A fitted model's guesses for real and hypothetical materials (not calculations)

[ML-r2SCAN+D3] a-Ge19As9Sb25Se47 (at.%) (remark: a learned potential made the glass): per-atom formation energy = -0.09 eV atom⁻¹
[ML-r2SCAN+D3] a-Ga6Ge8As29Te7S50 (at.%) (remark: a learned potential made the glass): per-atom formation energy = -0.16 eV atom⁻¹
[ML-r2SCAN+D3] a-Si18Sb14Te60Se8 (at.%) (remark: a learned potential made the glass): per-atom formation energy = -0.02 eV atom⁻¹
[ML-r2SCAN] a-Si0.76Mg0.24O1.11N0.43 (remark: a learned potential made the glass): per-atom formation energy = -2.33 eV atom⁻¹
[ML-r2SCAN] amorphous Si56Sc36Y8 oxynitride with 7% N (remark: a learned potential made the glass): per-atom formation energy = -3.10 eV atom⁻¹
[ML-r2SCAN+D3] a-Ga14Ge21Sb32Se33 (at.%) (remark: a learned potential made the glass): per-atom formation energy = -0.16 eV atom⁻¹
[ML-r2SCAN] a-Si0.53Al0.27La0.2O1.44N0.22 (remark: a learned potential made the glass): per-atom formation energy = -2.88 eV atom⁻¹
[ML-r2SCAN] a-La2O3–SiO2 (55 mol% La2O3, 45 mol% SiO2) (remark: a learned potential made the glass): per-atom formation energy = -3.47 eV atom⁻¹
[ML-r2SCAN+D3] amorphous Ta33Se67 (remark: a learned potential made the glass): per-atom formation energy = -0.93 eV atom⁻¹
[ML-r2SCAN] amorphous La62Al26Si12 oxide (remark: a learned potential made the glass): per-atom formation energy = -3.46 eV atom⁻¹
[ML-r2SCAN] a-SiO2–Al2O3 (98.5 mol% SiO2, 1.5 mol% Al2O3) (remark: a learned potential made the glass): per-atom formation energy = -2.92 eV atom⁻¹
[ML-r2SCAN+D3] a-Ga3Si8Sb36S21O32 (at.%) (remark: a learned potential made the glass): per-atom formation energy = -0.84 eV atom⁻¹
[ML-r2SCAN] a-SiO2–Y2O3 (80.2 mol% SiO2, 19.8 mol% Y2O3) (remark: a learned potential made the glass): per-atom formation energy = -3.20 eV atom⁻¹
[ML-r2SCAN+D3] a-Al13Ge40Se47 (at.%) (remark: a learned potential made the glass): per-atom formation energy = -0.29 eV atom⁻¹
[ML-r2SCAN] a-SiO2–Ta2O5 (72.6 mol% SiO2, 27.4 mol% Ta2O5) (remark: a learned potential made the glass): per-atom formation energy = -2.92 eV atom⁻¹
[ML-r2SCAN] amorphous As77Ta15Sc8 oxynitride with 38% N (remark: a learned potential made the glass): per-atom formation energy = -1.53 eV atom⁻¹
[ML-r2SCAN+D3] a-Ga7Ge26Si14Te45Se8 (at.%) (remark: a learned potential made the glass): per-atom formation energy = -0.03 eV atom⁻¹
[ML-r2SCAN] a-Al2O3–La2O3–SiO2 (71.7 mol% Al2O3, 17 mol% La2O3, 11.3 mol% SiO2) (remark: a learned potential made the glass): per-atom formation energy = -3.25 eV atom⁻¹
[ML-r2SCAN+D3] a-Ga16As46S38 (at.%) (remark: a learned potential made the glass): per-atom formation energy = -0.21 eV atom⁻¹
[ML-r2SCAN] a-Mg0.51Al0.31Sr0.18O1.02N0.09 (remark: a learned potential made the glass): per-atom formation energy = -2.77 eV atom⁻¹
[ML-r2SCAN+D3] amorphous Ge38As24O31Se7 (remark: a learned potential made the glass): per-atom formation energy = -0.49 eV atom⁻¹
[ML-r2SCAN] a-SiO2–TiO2–Sc2O3 (80.2 mol% SiO2, 15.6 mol% TiO2, 4.2 mol% Sc2O3) (remark: a learned potential made the glass): per-atom formation energy = -3.00 eV atom⁻¹
[ML-r2SCAN] a-Si0.61Mg0.23Ti0.08Ta0.08O1.58N0.16 (remark: a learned potential made the glass): per-atom formation energy = -2.75 eV atom⁻¹
[ML-r2SCAN] a-Sc2O3–SiO2–SrO (41.8 mol% Sc2O3, 44 mol% SiO2, 14.2 mol% SrO) (remark: a learned potential made the glass): per-atom formation energy = -3.41 eV atom⁻¹
[ML-r2SCAN] a-Al2O3–GeO2–Ta2O5 (41.2 mol% Al2O3, 52.9 mol% GeO2, 5.9 mol% Ta2O5) (remark: a learned potential made the glass): per-atom formation energy = -2.71 eV atom⁻¹
[ML-r2SCAN+D3] a-Al14Ga11As25Te39Se11 (at.%) (remark: a learned potential made the glass): per-atom formation energy = -0.22 eV atom⁻¹
[ML-r2SCAN] a-MgO–Ta2O5–GeO2 (54.8 mol% MgO, 27.4 mol% Ta2O5, 17.8 mol% GeO2) (remark: a learned potential made the glass): per-atom formation energy = -2.84 eV atom⁻¹
[ML-r2SCAN+D3] a-Ga12Si5As59Te8Se16 (at.%) (remark: a learned potential made the glass): per-atom formation energy = -0.08 eV atom⁻¹
[ML-r2SCAN+D3] a-Ga12Si9Te60S19 (at.%) (remark: a learned potential made the glass): per-atom formation energy = -0.19 eV atom⁻¹
[ML-r2SCAN] amorphous Si94Sc6 oxynitride with 8% N (remark: a learned potential made the glass): per-atom formation energy = -2.76 eV atom⁻¹
[ML-r2SCAN] amorphous As74Ti26 oxynitride with 18% N (remark: a learned potential made the glass): per-atom formation energy = -1.85 eV atom⁻¹
[ML-r2SCAN] amorphous Al81Mg15Si4 oxide (remark: a learned potential made the glass): per-atom formation energy = -3.07 eV atom⁻¹